| crystal | functional | remark | per-atom formation energy [eV/atom] |
|---|---|---|---|
| amorphous Ge92Au5W3 oxide | ML-r²SCAN+rVV10 | a learned potential made the glass | -1.70 |
| amorphous Al84Hf16 oxynitride with 5% N | ML-r²SCAN+rVV10 | a learned potential made the glass | -3.21 |
| amorphous Zn89Ge11 oxide | ML-r²SCAN+rVV10 | a learned potential made the glass | -1.58 |
| melt-quenched amorphous cobalt-zirconium-iron (64 at.% Co, 26 at.% Zr and 10 at.% Fe) | ML-r2SCAN meta-GGA | a learned potential made the glass | -0.06 |
| amorphous Pb58Bi22Ta20 oxide | ML-r²SCAN+rVV10 | a learned potential made the glass | -1.80 |
| amorphous Zr88C12 at 1.886 g/cm³ | ML-r²SCAN+rVV10 | a learned potential made the glass | -0.01 |
| glassy Ta/Si-doped TiO₂ (13 cation % Ta and 5 cation % Si) | ML-r²SCAN+rVV10 | a learned potential made the glass | -3.24 |
| glassy Sn-P-Zn-O (cation ratio Sn:P:Zn = 71:20:9) | ML-r²SCAN+rVV10 | a learned potential made the glass | -1.87 |
| glassy molybdenum-iridium-nitrogen (60 at.% Mo, 8 at.% Ir and 32 at.% N) | ML-r2SCAN meta-GGA | a learned potential made the glass | -0.11 |
| glassy Al/Mg-doped SiO₂ (6 cation % Al and 4 cation % Mg) | ML-r²SCAN+rVV10 | a learned potential made the glass | -2.98 |
| amorphous Fe58Zr18Si17Ta7 | ML-r2SCAN meta-GGA | a learned potential made the glass | -0.13 |
| glassy Si-Ta-Hf-O (cation ratio Si:Ta:Hf = 40:39:21) | ML-r²SCAN+rVV10 | a learned potential made the glass | -3.11 |